ML estimates (not simulated directly)

ML-HSE06 run on Sr₄CuFeO₈ (#65) finished: predicted band gap = 0.08 eV
ML-HSE06 run on BaSrSnZrO₆ (#4) finished: predicted band gap = 5.75 eV
ML-HSE06 run on KMnHTe (#156) finished: predicted band gap = 3.07 eV
ML-HSE06 run on Al₃Tl₃Si₃Se₄O₈ (#63) finished: predicted band gap = 2.90 eV
ML-HSE06 run on K2AsTaO6 (Fm-3m) finished: predicted band gap = 3.44 eV
ML-HSEsol run on TlMg₁₃S₇Fe₇ (#146) finished: predicted band gap = 0.32 eV
ML-HSE06 run on Pd₂Ru₅SnP₂ (#127) finished: predicted band gap = 0.00 eV
ML-HSE06 run on Al(OH)₂Br·2H₂O (#15) finished: predicted band gap = 6.20 eV
ML-DD-RSH-CAM with spin-orbit coupling run on GeTeS (#2) finished: predicted band gap = 1.55 eV
ML-HSE06 run on BaLaNb₂O₃N₃ (#6) finished: predicted band gap = 2.30 eV
ML-HSE06 run on CuMgInTe3 (P-4) finished: predicted band gap = 1.56 eV
ML-HSE06 run on PrPuZrMn₂Mo₂O₁₂ (#148) (remark: 4f levels left out) finished: predicted band gap = 1.44 eV
ML-HSE06 run on Be3Mn4Ge3O12Te (P-43n) finished: predicted band gap = 3.87 eV
ML-G0W0 with spin-orbit coupling run on strontium ferrate(VI) (SrFeO₄) (#14) finished: predicted band gap = 3.59 eV
ML-HSE06 run on PtSi₂₉N₄₀ (#1) finished: predicted band gap = 1.64 eV
ML-HSE06 run on Sb4NpCe3S8 (R-3m) finished: predicted band gap = 0.17 eV
ML-HSE06 run on Li3ICl2 (Imm2) finished: predicted band gap = 5.57 eV
ML-HSE06 run on LiSrAsS₃ (#14) finished: predicted band gap = 2.72 eV
ML-HSE06 run on CdTiWO₆ (#163) finished: predicted band gap = 4.14 eV
ML-HSE06 run on Ti2Si3SbPt3 (Pm) finished: predicted band gap = 0.00 eV
ML-HSE06 run on AgSnI₃ (#11) finished: predicted band gap = 2.64 eV
ML-GW (G₀W₀@r2SCAN) run on Mg₃Sc₆Hf₂Te₁₆ (#164) finished: predicted band gap = 1.36 eV
ML-DD-RSH-CAM with spin-orbit coupling run on Li₂HgS₂ (#4) finished: predicted band gap = 3.81 eV
ML-HSE06 run on NiZrSe3 (P21/c) finished: predicted band gap = 0.78 eV
ML-HSE06 run on BaScF₅ (#71) finished: predicted band gap = 8.80 eV
ML-HSE06 run on NiSi₆₄ (#215) finished: predicted band gap = 0.83 eV
ML-HSE06 run on RbCdVO₄ (#11) finished: predicted band gap = 4.96 eV
ML-HSE06 run on Sc₂InN (#194) finished: predicted band gap = 0.00 eV
ML-HSE06 run on Li₁₀Mg₄O₉ (#137) finished: predicted band gap = 5.69 eV
ML-HSE06 run on N20Ga18Zr (P21/c) finished: predicted band gap = 1.95 eV
ML-HSE06 run on GeSbF₅ (#1) finished: predicted band gap = 5.57 eV
ML-HSE06 run on ordered In₀.₉₃₇₅Ga₀.₀₆₂₅N (#217) finished: predicted band gap = 0.66 eV